formula & space group & theory & Poisson ratio \\
\hline
Cs$_{2}$Na$_{2}$O$_{4}$Ti & P-1 & ML-r²SCAN & 0.305 \\
F$_{2}$NbO$_{2}$Tl & Amm2 & ML-r2SCAN+rVV10 & 0.297 \\
Ge$_{2}$Ni$_{9}$STe$_{3}$Ti$_{6}$ & P-62m & ML-r²SCAN & 0.310 \\
AlCa$_{2}$Ga$_{4}$Pd$_{3}$ & P-4m2 & ML-r²SCAN & 0.379 \\
Cu$_{10}$Ir$_{2}$PtSi$_{2}$Ti & Cmcm & ML-r²SCAN & 0.327 \\
S$_{2}$TlY & I4/mcm & ML-r2SCAN+rVV10 & 0.280 \\
Ga$_{3}$Sc$_{4}$Zn & R-3m & ML-r²SCAN & 0.275 \\
AgAu$_{2}$BaGa$_{2}$ & P-3m1 & ML-r²SCAN & 0.326 \\
Bi$_{8}$Ca$_{3}$Ni & R-3m & ML-r²SCAN & 0.385 \\
LaOPdS & P3m1 & ML-r²SCAN & 0.362 \\
GaLa$_{3}$O$_{9}$Te & P6$_{3}$ & ML-r²SCAN & 0.315 \\
Be$_{8}$HNi$_{8}$ & P4/mmm & ML-r²SCAN & 0.268 \\
Tb5Bi7 & C2/m & ML-r²SCAN & 0.295 \\
As$_{4}$Au$_{2}$Ca$_{3}$ & C2/m & ML-r2SCAN+rVV10 & 0.322 \\
PdRh$_{6}$ & C2/m & ML-r²SCAN & 0.275 \\
FeH$_{6}$Y$_{2}$ & Fm-3m & ML-r²SCAN & 0.228 \\
PdScSn & P-62m & ML-r²SCAN & 0.315 \\
AsNi$_{2}$Se$_{3}$ & P-3m1 & ML-r²SCAN & 0.305 \\
LaPd4Ge4 & I4/m & ML-r2SCAN+rVV10 & 0.394 \\
Au$_{4}$Hf$_{2}$PdPt$_{7}$ & Pmmm & ML-r²SCAN & 0.365 \\
Fe$_{3}$Li$_{4}$RhSc$_{8}$ & Cmmm & ML-r²SCAN & 0.300 \\
NiPdScZn & I-4m2 & ML-r²SCAN & 0.344 \\
AuMgMn & P-62m & ML-r²SCAN & 0.335 \\
Ag2Al5 & C2/m & ML-r²SCAN & 0.322 \\